ML-r²SCAN+rVV10 and r²SCAN gives tetragonal Sc2Zn5S8 (space group I-4m2, No. 119) a polaron effective mass m*_p (electron) of 1.3 m_0.